Values estimated by a neural network for materials that may not exist

ML-r2SCAN+rVV10 with HSE06 band edges run on MnGa2SeS3 (P1), interstitial Ga, in the growth that favours it most (remark: further charges may be stable) finished: defect formation energy at mid-gap = 2.15 eV
ML-DFT-r2SCAN run on rhombohedral Na2Al3Zn5Au6 (R3m, rhombohedral) finished: formation energy per atom = -0.32 eV atom⁻¹
an ML model of a dielectric-dependent hybrid + spin-orbit coupling run on β-Al1.5In0.25Ga0.25O3/β-AlGaO3 on β-Al1.5In0.5O3(−201) (remark: this method failed a lab check) finished: CBM of β-AlGaO3 relative to β-Al1.5In0.25Ga0.25O3 = -0.20 eV
ML-DFT-r2SCAN run on monoclinic Sr2NbN3 (C2/c, monoclinic), (20-1) face, from the bulk band edges finished: E_vac − E_VBM = 3.60 eV
ML-DFT-r2SCAN run on Bi in Cu at 400 K finished: free energy change per solute atom on segregation from the bulk to grain boundaries = -1.05 eV
ML-DFT-r2SCAN run on monoclinic BeAcHfN3 (Cc, monoclinic) finished: bulk elastic modulus = 150 GPa
ML-r2SCAN+rVV10 run on tetragonal Sc2Te (P4/nmm, tetragonal), (101) face finished: E_surf = 1.07 J/m^2
ML-DFT-r2SCAN run on cubic aluminum arsenide (AlAs) (F-43m, cubic), (110) face finished: E_vac − E_VBM = 5.61 eV